Estimates, from a fitted model

ML-estimated energy gap [electronvolts]
MnSrSO is 2.37
Mg$_{0.11}$Zn$_{0.89}$Te is 2.38
Ba2GaSbO6 is 2.98
Cu2K2PdS4 (space group P42/mcm) is 1.25
BiCsTeO is 0.97
Si$_{0.96}$Ge$_{0.04}$O$_{2}$ is 8.28
CsS$_{8}$ is 2.44
Al1.24SnB0.76Te4 is 1.04
Yb0.2La1.8Mn2Se2O3 is 1.41
MgSnSb2 is 0.69
Bi$_{6}$AlBeLa$_{3}$Te$_{16}$ is 0.32
K$_{0.76}$Na$_{0.24}$AsSe$_{2}$ is 1.93
DyNa$_{3}$C$_{3}$O$_{9}$ is 5.91
Rb2TiTl2S4 is 2.24
Cd$_{6}$Zn$_{6}$ZrS$_{14}$ is 2.81
VZn$_{1.94}$Hg$_{0.06}$N$_{3}$ is 2.07
MnBaOI is 2.60
SrMg2Zn5SO7 is 3.34
Bi2Te1.19S1.81 is 0.27
In$_{2}$Na$_{5}$S$_{6}$ is 2.92
Ba$_{2}$MnAg$_{1.86}$Se$_{2}$As$_{0.04}$O$_{1.96}$ is 1.20
Na$_{2}$Pt$_{0.9}$Ta$_{0.1}$O$_{3}$ is 1.88
AgHo0.04Y0.96Se2 is 1.86
Cs$_{2}$SnH$_{0.3}$Cl$_{5.7}$ is 3.74
InNaSe4Sn is 2.01
Nd$_{2}$SiNiO$_{6}$ is 3.67
In$_{0.22}$Ga$_{0.78}$P is 2.23
In5BiTe8 is 0.81
Sn$_{3}$Cs$_{2}$Sb$_{2}$Se$_{10}$ is 1.61
Eu$_{0.04}$Ba$_{0.96}$O is 3.52
TlScSe$_{2}$O$_{6}$ is 4.48
SrAg2Ga6S13Ge is 2.78